All values below are estimates from a machine-learned model of what the named method would give, not calculations or measurements. Some random noise has been added.

Evaluating the cluster binding energy (isolated neutral vacancy and dopants minus the neutral cluster) for a vacant site bordered by one Sb and one Mg in substitutional positions in silicon with estimated HSE06 gives 4.1 eV.
With the estimated HSE06 functional, the neutral-state binding energy for a pair of adjacent defects in Si (Fd-3m) comprising a single Ni atom replacing Si and a substitutional Se atom works out to 2.2 eV.
According to estimated HSE06, the capture energy (drop in energy on adding one neutral interstitial to the neutral cluster) for S at an interstitial site trapped by the C4V complex in silicon equals about 3.0 eV.
The predicted binding energy (drop in energy from two distant neutral defects to one neutral pair) for SiGe (F-43m) containing substitutional F on the Ge site and one Mg atom in place of a host Ge atom as nearest neighbours, using estimated HSE06, is 2.2 eV.
Estimated trapping energy (energy released when the neutral cluster binds one more neutral interstitial) for W at an interstitial site added to a vacancy with three Sn on neighbouring lattice sites in silicon (estimated HSE06): 2.0 eV.
Going by estimated HSE06, the total cluster binding energy for a dopant-vacancy complex of composition As2Al2V in germanium (remark: all defects neutral) should be 4.2 eV.
Here the association energy (energy released on pairing, with all species neutral) for the 1NN complex of Re on the Si sublattice with the Mn_i defect in Si (Fd-3m) is given by estimated HSE06 as 1.9 eV.
With estimated HSE06, the neutral complex binding energy for the nearest-neighbour configuration of a single Na atom replacing Ge and a single Na interstitial in SiGe, ordered as zinc blende (the real alloy is random) is 2.3 eV.
Note on one Co atom in an interstitial position bound to a cluster of four C substituted next to a vacancy in Si: interstitial detachment energy (cost of moving the added interstitial far from the cluster, all species neutral) with estimated HSE06 is about 1.3 eV.
Method: estimated HSE06; property: neutral-interstitial binding energy; structure: a complex of one vacancy and three Mg on adjoining lattice sites in silicon after capturing the F_i defect; value: 3.3 eV.
